Machine-learning estimates, not calculations

Fm-3m Al(110) on Pm-3m YZn(110) / ML-predicted r2SCAN+rVV10 / work of separation 2.3 J m⁻²
interface between Hf(0001) and MgO(001) / ML-predicted r2SCAN+rVV10 (remark: this method failed a lab check: a work of adhesion's change between two substrates) / work of separation 1.18 J m⁻²
film of RuB₂(110) on AgInS₂(110) / ML-predicted r2SCAN+rVV10 (remark: this method failed a lab check: work of separation) / work of separation 1.64 J m⁻²
film of MoO₃(100) on K₂PtS₂(011) / ML-predicted r2SCAN+rVV10 / work of separation 0.59 J m⁻²
interface between Ru(0001) and RuB₂(110) / ML-predicted r2SCAN+rVV10 (remark: this method has passed no lab check, and failed one on pairs that react) / work of separation 4.58 J m⁻²
film of TbZn(100) on YPt₂(111) / ML-predicted r2SCAN+rVV10 / work of separation 3.63 J m⁻²
interface between Cd(0001) and Y₂Si₂O₇(110) / ML-predicted r2SCAN+rVV10 (remark: this method failed a lab check: a work of adhesion's change between two substrates) / work of separation 0.56 J m⁻²
film of Sn(100) on CoGa₃(111) / ML-predicted r2SCAN+rVV10 / work of separation 1.42 J m⁻²
P-31m Ta2N(0001) on P6/mmm ScB2(0001) / ML-predicted r2SCAN+rVV10 / work of separation 9.29 J m⁻²
Fm-3m MgO(100) on P-6m2 InSe(0001) / ML-predicted r2SCAN+rVV10 / work of separation 0.3 J m⁻²
film of BaAg₂(011) on FeNi₃(100) / ML-predicted r2SCAN+rVV10 / work of separation 2.14 J m⁻²
film of PtS(101) on LaVO₄(001) / ML-predicted r2SCAN+rVV10 / work of separation 0.71 J m⁻²
P4/mmm MnPt(110) on P6/mmm TaB2(10-11) / ML-predicted r2SCAN+rVV10 / work of separation 3.34 J m⁻²
film of YbHg(100) on RbCl(110) / ML-predicted r2SCAN+rVV10 (remark: this method failed a lab check: work of separation) / work of separation 0.41 J m⁻²
film of TiB₂(0001) on Rb₂PtS₂(001) / ML-predicted r2SCAN+rVV10 (remark: this method failed a lab check: work of separation) / work of separation 0.74 J m⁻²
C2/m CoGe(110) on Fm-3m TbTe(100) / ML-predicted r2SCAN+rVV10 / work of separation 1.7 J m⁻²